These calculated values have been blurred a little, so none is exact.

With the approximate HSE functional, the transition level below conduction band (+3/+2) for a defect pair of substitutional W on the In site and substitutional Sn on the Ga site in IGZO (No. 10, chemically ordered alloy) (remark: Sn_Ga–W_In(+3) can rearrange into a lower defect; Sn_Ga–W_In(+2) can rearrange into a lower defect) works out to about 0.3 eV.
The transition level below conduction band (+1/0) for substitutional Lu on the Hf site in polar orthorhombic hafnium oxide (No. 29) (remark: the host may rearrange around Lu_Hf(+1)), according to approximate HSE, is 5.4 eV.
With the approximate HSE functional, the transition level below conduction band (+1/-1) for a defect pair of an O vacancy defect and substitutional Si on the Sc site in cubic scandium oxide (No. 206) works out to 0.7 eV.
This section concerns a defect pair of substitutional Sn on the Hf site and substitutional Ba on the Hf site in monoclinic hafnium oxide (No. 14) (remark: the host may rearrange around Ba_Hf–Sn_Hf(0)), whose transition level below conduction band (0/-1) in approximate HSE is about 4.61 eV.
Note that the approximate HSE transition level below conduction band (0/-1) for a silicon–carbon divacancy in 4H-silicon carbide is 0.95 eV.
The transition level below conduction band (-1/-2) that approximate HSE assigns to a vacancy of Ge next to interstitial H in diamond-cubic Ge (Fd-3m) is about 0.4 eV.
Density functional theory with approximate HSE puts the transition level below conduction band (0/-1) for Sc on Hf's site next to interstitial F in monoclinic HfO2 (P21/c) (remark: Sc_Hf–F_i(0) can rearrange into a lower defect; the host may rearrange around Sc_Hf–F_i(0); the host may rearrange around Sc_Hf–F_i(-1); Sc_Hf–F_i can rearrange into a lower defect) at about 4.51 eV.
The table lists the approximate HSE transition level below conduction band (0/-1) for a defect pair of substitutional Re on the Mo site and substitutional O on the S site in 2H-molybdenum disulfide (No. 194) (remark: at or just beyond a band edge in HSE06) as about -0.31 eV.
